These calculated values have been blurred a little, so none is exact

## monoclinic HfO2, Li_i defect directly beside Ca on the Hf sublattice
approximate HSE06 results
remark: the host may rearrange around Ca_Hf–Li_i(+1)
+1/-1 level relative to the VBM: 1.17 eV